# Estimates from a network trained on simulations for real and hypothetical materials (not calculations)

Ta4S (P4/nmm), (001) surface by ML-r2SCAN → E_ads(H) from r2SCAN 0.11 eV
GaTc₂Ti₃ (P4/mmm), (110) facet by an ML model of the study of adsorption in HSE06 (starting from r2SCAN's structures) → HSE06 ΔE_ads(H) -1.23 eV
Bi₃SmO₆ (Pa-3), (111) facet by an ML model of the study of adsorption in HSE06+D4 (starting from r2SCAN+rVV10's structures) → E_ads of CO (HSE06+D4) -0.49 eV
Pd₁₈SnIn₂Zn₆Mg₃ (P3m1), (10-13) facet by ML-RPBE → CH₃ adsorption energy (RPBE) 1.00 eV
Zr₃ScSb₂ (I4mm), (112) facet by ML-RPBE → E_ad of H using RPBE -1.14 eV
Ca₄Ag₃Ge₅Au (P-1), (1-12) facet by ML-RPBE → OH adsorption energy (RPBE) -1.06 eV
Sn₃Ni₂Ca₃ (Cmcm), (010) facet by an ML model of the study of adsorption in HSE06 (starting from r2SCAN's structures) → HSE06 ΔE_ads(N) 0.11 eV
Cr3C2 (P4/mbm), (201) surface by an ML model of the study of adsorption in HSE06+D4 (starting from r2SCAN's structures) → H* adsorption energy ΔE_ads (hybrid DFT, HSE06+D4) -0.73 eV